These calculated values have been blurred a little, so none is exact

approximate HSE06 predicts that the V_Ga defect and one Mg atom in place of a host Ga atom side by side in wurtzite GaN (remark: the host may rearrange around Mg_Ga–v_Ga(0); Mg_Ga–v_Ga can rearrange into a lower defect) has a E_B (neutral) of 1.37 eV.

approximate HSE06 predicts that one H atom in an interstitial position next to the Te monovacancy in zinc-blende ZnTe (remark: v_Te–H_i can rearrange into a lower defect; v_Te can rearrange into a lower defect) has a binding energy (positive if they attract) (v_Te(0) + H_i(+1) → v_Te–H_i(+1)) of 1.62 eV.

approximate HSE06 gives the V_O defect in the first coordination shell of Si substituting for Hf in zircon-type HfSiO4 a charge-neutral pair binding energy of 0.72 eV.

approximate HSE06 gives one C atom in place of a host Al atom directly beside a single H interstitial in α-Al2O3 [R-3c] (remark: C_Al–H_i(-4) can rearrange into a lower defect; some electrons of C_Al–H_i(-4) may be the host's own; C_Al–H_i(-4) may not be converged; the host may rearrange around C_Al–H_i(-3)) a depth of the -3/-4 level below the CBM of 0.87 eV.